Q: What does ML-r2SCAN+rVV10 give for the CaZrO₃(001) (orthorhombic perovskite type)–Ag(001) interface?
A: The interfacial distance is 2.15 Å.

Q: What does ML-r2SCAN+rVV10 give for the Hf-terminated SrHfO₃(010) (orthorhombic perovskite type)–Re(0001) interface?
A: The interfacial distance is 2.05 Å.

Task: estimate the ML-r2SCAN+rVV10 result for the Sn-terminated Zr₂SnC(0001) (211 MAX type)–Au(001) interface.
Answer: interfacial distance 2.29 Å

Q: What does ML-r2SCAN+rVV10 give for the HfGeO₄(001) (scheelite type)–NiAl(110) interface?
A: The interfacial distance is 1.79 Å.

Task: estimate the ML-r2SCAN+rVV10 result for Ga(010) on HfSi(210) (FeB structure).
Answer: interfacial distance 1.76 Å

Task: estimate the ML-r2SCAN+rVV10 result for the GaPO₄(011̄2) (berlinite type)–Cu(001) interface.
Answer: interfacial distance 1.62 Å

Q: What does ML-r2SCAN+rVV10 give for the YSi(010) (CrB type)–Pt(001) interface?
A: The interfacial distance is 1.91 Å.

Q: What does ML-r2SCAN+rVV10 give for the Pb-terminated PbTiO₃(100) (tetragonal perovskite type)–Cu₃Au(111) interface?
A: The interfacial distance is 2.53 Å.

Q: What does ML-r2SCAN+rVV10 give for the ZrO₂(110) (polar orthorhombic hafnia structure)–Ce(001) interface?
A: The interfacial distance is 1.84 Å.

Task: estimate the ML-r2SCAN+rVV10 result for the Ta₂C(011̄2) (anti-CdI2 type)–Ti(0001) interface.
Answer: interfacial distance 1.75 Å

Task: estimate the ML-r2SCAN+rVV10 result for the BaF₂(111) (fluorite type)–Mg(0001) interface.
Answer: interfacial distance 2.29 Å

Task: estimate the ML-r2SCAN+rVV10 result for Pb(001) on V-ended V3Si(111) (A15 structure).
Answer: interfacial distance 1.74 Å

Task: estimate the ML-r2SCAN+rVV10 result for Ba(110) on ZnO(10−10) (wurtzite structure).
Answer: interfacial distance 1.89 Å

Task: estimate the ML-r2SCAN+rVV10 result for the VC(001) (rock salt type)–Ir(111) interface.
Answer: interfacial distance 1.86 Å

Q: What does ML-r2SCAN+rVV10 give for Ru(0001) on Si-ended W5Si3(110) (W5Si3 structure)?
A: The interfacial distance is 1.68 Å.

Task: estimate the ML-r2SCAN+rVV10 result for the TaN-terminated TaN(112̄1) (ε-TaN structure)–RuAl(110) interface.
Answer: interfacial distance 2.03 Å

Q: What does ML-r2SCAN+rVV10 give for the CeO₂(110) (fluorite type)–Au(111) interface?
A: The interfacial distance is 2.59 Å.

Q: What does ML-r2SCAN+rVV10 give for the Ta-terminated TaN(101̄1) (tungsten carbide structure)–Rh(111) interface?
A: The interfacial distance is 2.19 Å.

Task: estimate the ML-r2SCAN+rVV10 result for the Ga₂O₃(0001) (corundum structure)–Zn(0001) interface.
Answer: interfacial distance 2.12 Å

Task: estimate the ML-r2SCAN+rVV10 result for the W₅Si₃(101) (W5Si3 type)–Ru(0001) interface.
Answer: interfacial distance 1.90 Å

Q: What does ML-r2SCAN+rVV10 give for the OsO₂(110) (rutile type)–Al₃Sc(111) interface?
A: The interfacial distance is 0.89 Å.

Task: estimate the ML-r2SCAN+rVV10 result for the Ta-terminated TaN(101̄2) (tungsten carbide structure)–Zr(0001) interface.
Answer: interfacial distance 2.00 Å

Q: What does ML-r2SCAN+rVV10 give for the Ti-terminated TiB₂(0001) (aluminium diboride type)–Ti(0001) interface?
A: The interfacial distance is 2.49 Å.

Q: What does ML-r2SCAN+rVV10 give for Ru(0001) on W2C(101) (ζ-Fe2N structure)?
A: The interfacial distance is 1.77 Å.

Task: estimate the ML-r2SCAN+rVV10 result for the YVO₄(110) (zircon type)–Zn(0001) interface.
Answer: interfacial distance 2.44 Å

Task: estimate the ML-r2SCAN+rVV10 result for the Sr-terminated SrHfO₃(101) (orthorhombic perovskite type)–Cu₃Au(111) interface.
Answer: interfacial distance 2.50 Å

Task: estimate the ML-r2SCAN+rVV10 result for the Al-terminated AlB₂(0001) (aluminium diboride type)–Cu(111) interface.
Answer: interfacial distance 1.93 Å

Task: estimate the ML-r2SCAN+rVV10 result for the Si-terminated CoSi(111) (FeSi type)–CuPd(110) interface.
Answer: interfacial distance 1.40 Å

Task: estimate the ML-r2SCAN+rVV10 result for the Zr-terminated SrZrO₃(010) (orthorhombic perovskite type)–Ga(010) interface.
Answer: interfacial distance 2.03 Å

Task: estimate the ML-r2SCAN+rVV10 result for the YF₃(010) (β-YF3 type)–Ir(001) interface.
Answer: interfacial distance 2.38 Å

Q: What does ML-r2SCAN+rVV10 give for the TiC(001) (rock salt type)–Ni(111) interface?
A: The interfacial distance is 1.69 Å.

Q: What does ML-r2SCAN+rVV10 give for the GaPO₄(011̄2) (berlinite type)–Rh(001) interface?
A: The interfacial distance is 1.74 Å.